Wherever a method is named below, the value is a machine-learned estimate of what it would give, not a calculation or measurement. Some random noise has been added.

Modelling the Sr-Au pair (Sr(Ga)–Au(i)) in zinc-blende GaSb with surrogate HSE06 hybrid DFT, one finds that the complex binding energy (neutral defects, positive if bound) is 1.8 eV.
In this work, the bulk-to-interface segregation energy for an extra Ag atom between lattice sites at the interface between a-La2O3 and Si(001) (remark: an idealized interface; a learned potential made the glass) at the surrogate r2SCAN meta-GGA level is about -1.3 eV.
As for the Pt(001)-on-TeO2(101) interface carrying C at 4.6 atoms per nm² (remark: not checked against measurements), the relaxed work of separation (impurity left on the energetically preferred surface) with surrogate r2SCAN meta-GGA comes out at 0.33 J/m².
With exchange and correlation described by surrogate HSE06 hybrid DFT, the Eb (positive = bound) for neutral pair from neutral constituents for H on Ge's site next to Re on Si's site in zinc-blende SiGe (F-43m, an ordered alloy) is 2.2 eV.
If surrogate HSE06 hybrid DFT is used for the In_Ge-Na_Ge associate in Ge, the resulting pairing energy for neutral defects (> 0 is attractive) is 0.51 eV.
Evaluating the cumulative binding energy for a vacancy with one In and two C on neighbouring lattice sites in Ge (remark: all defects neutral) with surrogate HSE06 hybrid DFT gives 1.1 eV.
Evaluating the binding energy (positive if they attract) (between neutral defects) for Ag on Ge's site next to W on Ge's site in zinc-blende SiGe (F-43m, an ordered alloy) with surrogate HSE06 hybrid DFT gives 0.4 eV.
If you need the segregation energy (best interface site versus semiconductor bulk, negative values favour pile-up) for an extra C atom between lattice sites at the Ge(111) face beneath a layer of Ti2Ga3 (relaxed from COD 1522704) (remark: an idealized interface), surrogate r2SCAN meta-GGA gives about -3.1 eV.
At the surrogate r2SCAN meta-GGA level, the segregation energy (minimum dopant energy over interface sites minus its energy within the semiconductor) for C on the Si sublattice at the buried interface of a-Nb2O5-covered Si(001) (remark: an idealized interface; a learned potential made the glass) is -1.3 eV.
For a dopant-vacancy complex of composition ZnV in Si with the Nb interstitial attached, the trapping energy (energy released when the neutral cluster binds one more neutral interstitial) at the surrogate HSE06 hybrid DFT level of theory is 2.98 eV.
If surrogate r²SCAN+rVV10 is used for the CuPd(110)/YVO4(100) stack with 5.6e14 atoms/cm² of F between the layers (remark: this method failed a lab check: a work of adhesion's change between two substrates), the resulting work of separation is 1.28 J/m².
According to surrogate HSE06 hybrid DFT, the binding energy of the added interstitial for the Hf_i defect bound to a vacancy with three Mg on neighbouring lattice sites in diamond cubic Si (Fd-3m) (remark: all defects neutral) equals about 2.1 eV.
For the relaxed separation work of Pt(001) in contact with Pd-terminated PdCoO2(0001) across an interface containing B at a dose of 1.3e15 cm^-2 (remark: not checked against measurements), surrogate r2SCAN meta-GGA yields 3.4 J/m².
Property: interstitial binding energy (relative to the existing neutral cluster and a distant neutral interstitial, positive if bound); system: an interstitial W atom bound to the SbV cluster in diamond cubic silicon (Fd$\bar{3}$m); surrogate HSE06 hybrid DFT value: 2.72 eV.
For reference, the surrogate HSE06 hybrid DFT binding energy (positive if they attract) (between neutral defects) for a defect pair of an interstitial manganese atom and a phosphorus atom occupying an arsenic lattice site (Mn_i–P_As) in aluminum arsenide (AlAs) is 1.0 eV.
The surrogate r2SCAN meta-GGA interfacial dopant segregation energy for a single As atom replacing Ge where Sc meets Ge(001) (remark: an idealized interface) is -1.35 eV.
In this work, the binding energy (positive if they attract) (between neutral defects) for Cr_Si–Ag_i in Si at the surrogate HSE06 hybrid DFT level is 2.7 eV.
